Estimated by a model fitted to DFT

orthorhombic Si2N2O in #36, Mo_i migration, q=0; estimated DFT (r2SCAN); migration barrier 0.66 eV
monoclinic InGaZnO4 in #10, O–Si defect pair (O_i–Si_Zn), chemically ordered alloy; estimated hybrid DFT (HSE06); binding energy of the complex (positive means attraction) for neutral pair from neutral constituents 2.46 eV
beta-Si3N4 in P63/m, Li on Si's site next to Ti on Si's site; surrogate hybrid DFT (HSE06); binding energy of the complex (positive means attraction) for (Li_Si–Ti_Si)^-4 formed from Li_Si^-3 + Ti_Si^-1 -1.44 eV
quartz (SiO2) in #154, Cu–P defect pair (Cu_i–P_O); estimated hybrid DFT (HSE06); binding energy of the complex (positive means attraction) for (P_O–Cu_i)^+4 formed from P_O^+2 + Cu_i^+2 -1.53 eV
rhombohedral LaAlO3 in #167, F–Be defect pair (F_i–Be_La); surrogate hybrid DFT (HSE06); binding energy of the complex (positive means attraction) for (Be_La–F_i)^0 formed from Be_La^0 + F_i^0 1.55 eV
diamond cubic Si, Mn–Cl defect pair (Mn_i–Cl_i); ML-predicted hybrid DFT (HSE06) (remark: shallow levels aren't counted); ε(+1/0) − Ev 0.75 eV
zinc-blende InP in #216, Zr_i migration, q=+2; estimated DFT (r2SCAN); migration barrier 1.44 eV
fluorite CaF2, F–S defect pair (F_i–S_F); surrogate hybrid DFT (HSE06) (remark: shallow levels aren't counted); ε(0/−1) − Ev 5.05 eV
tetragonal SrTiO3 in #140, H–Y defect pair (H_i–Y_Ti); ML-hybrid DFT (HSE06); binding energy of the complex (positive means attraction) for (Y_Ti–H_i)^0 formed from Y_Ti^-1 + H_i^+1 -0.1 eV
α-Al2O3 in #167, Sn–C defect pair (SnAl–CAl); ML-hybrid DFT (HSE06); binding energy of the complex (positive means attraction) for neutral pair from neutral constituents 2.26 eV
cubic Y2O3 in Ia-3, As on O's site next to interstitial F; estimated hybrid DFT (HSE06) (remark: shallow levels aren't counted); ε(+5/+4) − Ev 0.35 eV
monoclinic HfO2 in #14, I_i migration, q=+1; ML-DFT (r2SCAN); migration barrier 1.85 eV